Cu(111) on SiO2(001) (α-cristobalite structure) by ML-r2SCAN+rVV10 (remark: this method failed a lab check) -> W_sep 1.6 J/m^2